Machine-learning estimates, not calculations

Formula, System, Theory, Binding energy (positive if they attract) (Ga_Sn(0) + Sc_Sn(0) → Ga_Sn–Sc_Sn(0)) [eV]
rutile SnO2, 1NN complex of the Ga-on-Sn substitution with Sc on the Sn sublattice, ML-HSE06, 0.81